Machine-learning estimates, not calculations

formula  theory  remark  work of separation W_sep [J/m2]
I4/mmm In(101) on Ibam Ba2ZnAs2(110)  surrogate r2SCAN+rVV10  this method failed a lab check: work of separation  0.8
Cu2GeSe3(010) covered by Cu2SnS3(010)  surrogate r2SCAN+rVV10  -  1.2
Fm-3m KF(100) on P-4m2 Ga2AsP(100) [zincblende (110)]  surrogate r2SCAN+rVV10  -  0.4
Ag2BaSnS4(100) covered by NbAs(103)  surrogate r2SCAN+rVV10  this method failed a lab check: work of separation  0.8
NaCl(100) covered by SrTl(110)  surrogate r2SCAN+rVV10  this method failed a lab check: work of separation  0.4
K2Te(111) covered by Ba3Nb2O8(0001)  surrogate r2SCAN+rVV10  -  0.7
Na2Te(110) covered by Pt(111)  surrogate r2SCAN+rVV10  this method failed a lab check: work of separation  1.4
Bi(0001) on CaO(110) (rock salt structure)  surrogate r2SCAN+rVV10  this method failed a lab check: a work of adhesion's change between two substrates  0.6
rock salt-type KBr(001) covered by W(110)  surrogate r2SCAN+rVV10  this method failed a lab check: a work of adhesion's change between two substrates  0.5
AgGaS2(103) covered by Sr3V2O8(01-15)  surrogate r2SCAN+rVV10  -  1.1
body-centered cubic W(100) covered by ZrSiSe(001)  surrogate r2SCAN+rVV10  -  2.2
YRh2(100) covered by Ni2In3(0001)  surrogate r2SCAN+rVV10  -  3.1
AlSb(111)A covered by AcH2(111)  surrogate r2SCAN+rVV10  this method failed a lab check: work of separation  1.5
YB4(001) covered by TaMoN(001)  surrogate r2SCAN+rVV10  -  2.3
hexagonal NbN(10-10) covered by Ni3N(11-21)  surrogate r2SCAN+rVV10  -  2.5
PbCl2(100) covered by Ti(0001)  surrogate r2SCAN+rVV10  this method failed a lab check: work of separation  2.2
TbHg(111) covered by TbMg(100)  surrogate r2SCAN+rVV10  -  2.2
BaBr2(100) covered by cubic TaN(100)  surrogate r2SCAN+rVV10  this method failed a lab check: work of separation  0.5
Ba3In2O6(001) covered by LaOF(001)  surrogate r2SCAN+rVV10  -  1.3
I4/mmm La2BiO2(101) on I-42d CuGaS2(110)  surrogate r2SCAN+rVV10  this method failed a lab check: work of separation  0.8
P63/mmc Ti2AlC(0001) on Fm-3m CaF2(111)  surrogate r2SCAN+rVV10  this method failed a lab check: work of separation  0.9
orthorhombic perovskite-type CaSnO3(001) covered by Na(110)  surrogate r2SCAN+rVV10  this method failed a lab check: a work of adhesion's change between two substrates  1.3
P63/mmc Hf(10-10) on Cmcm ZrGe2(021)  surrogate r2SCAN+rVV10  -  3.3
AlF3(0001) covered by Ba3P2O8(0001)  surrogate r2SCAN+rVV10  -  0.3